Estimates, from a fitted model

compound | ML-estimated bulk modulus K [GPa]
V3O2 | 212
NaZnCO4K | 47.3
Ag0.98Na0.02VO3 | 62
cubic Co71Si29 [Pm-3m] | 217
Ag3DyGeTe5 | 39.5
Ga4SiO8 | 179
RhBiAl | 110
Ta0.01W0.99B | 373
SnTa4Te4 | 44.0
GeCo2O5 | 159
VAgSe2 | 69
Ba0.977Sr0.027V1.013Si1.7865Mn0.1985O7 | 91
KCu2Te2 | 34.2
Cs0.55Na1.45MgC2O6 | 57
Hf2Er2S7 | 80
MoIrO4 | 251